Properties predicted by machine learning (not first-principles results).

rhombohedral KTlGa2Br8 (potassium thallium gallium bromide) (R-3, rhombohedral) by ML-r²SCAN+rVV10 => electron effective mass m* 0.63 m_e
Si2BiH3O4F6 (Cc) by ML-r²SCAN+rVV10 => electron effective mass m* 1.73 m_e
C2H8CdN4O8Re2S2 (P21/c) by ML-r²SCAN+rVV10 => electron effective mass m* 14.0 m_e
Ra3Sr6Ga3MoO14F5 (Pca21) by ML-DFT (r2SCAN) => electron effective mass m* 9.0 m_e
tetragonal Pb8MoMn8Zr15O48 (I41/a, tetragonal) by ML-HSE06 with spin–orbit coupling => electron effective mass m* 2.26 m_e
tetragonal KBa2Ta3O10 (potassium barium tantalum oxide) (P4/mmm, tetragonal) by ML-DFT (r2SCAN) => electron effective mass m* 0.45 m_e
monoclinic BaPt2P3 (barium platinum phosphide) (P21/c, monoclinic) by ML-r²SCAN+D4, without spin-orbit coupling => electron effective mass m* 0.54 m_e
monoclinic CaBeAg2F6 (calcium beryllium silver fluoride) (P21/c, monoclinic) by ML-DFT (r2SCAN) => electron effective mass m* 0.61 m_e
orthorhombic Zn2TeO5 (Pna21, orthorhombic) by ML-DFT (r2SCAN) => electron effective mass m* 0.29 m_e
orthorhombic SrHPO4·H2O (Pbca, orthorhombic) by ML-DFT (r2SCAN) => electron effective mass m* 0.50 m_e
triclinic Zn6VO16Ta3 (P1, triclinic) by ML-DFT (r2SCAN) => electron effective mass m* 5.9 m_e
tetragonal distrontium magnesium disilicate (Sr2MgSi2O7) (P-421m, tetragonal) by ML-DFT (r2SCAN) => electron effective mass m* 0.47 m_e
rhombohedral CdNaClF8 (R3m, rhombohedral) by ML-DFT (r2SCAN) => electron effective mass m* 4.8 m_e
rhombohedral B15H13F2NS4 (R3m, rhombohedral) by ML-r²SCAN+rVV10 => electron effective mass m* 3.4 m_e
orthorhombic La3SbO3 (Fmmm, orthorhombic) by ML-DFT (r2SCAN) => electron effective mass m* 1.21 m_e
monoclinic NiZnP2S6 (C2, monoclinic) by ML-r²SCAN+rVV10 => electron effective mass m* 6.9 m_e
monoclinic Y3Mg2AuO6 (yttrium magnesium gold oxide) (C2/m, monoclinic) by ML-DFT (r2SCAN) => electron effective mass m* 0.70 m_e
Ca4As2Se (Cm) by ML-r²SCAN+rVV10 => electron effective mass m* 0.77 m_e
InCuBiSbO6 (P-1) by ML-r²SCAN+rVV10 => electron effective mass m* 0.92 m_e
hexagonal SnZr6Te2F22 (P63mc, hexagonal) by ML-DFT (r2SCAN) => electron effective mass m* 14.3 m_e
monoclinic K2InCl4 (potassium indium chloride) (P21/c, monoclinic) by ML-r²SCAN+U => electron effective mass m* 2.28 m_e
Ba8Sb8AsAu7 (R-3) by ML-r²SCAN+rVV10 => electron effective mass m* 0.35 m_e
cubic In3BrF2 (Pn-3m, cubic) by ML-r²SCAN+rVV10 => electron effective mass m* 0.36 m_e
orthorhombic CoCr2Tm2Rb2S7 (Fmmm, orthorhombic) by ML-DFT (r2SCAN) => electron effective mass m* 2.16 m_e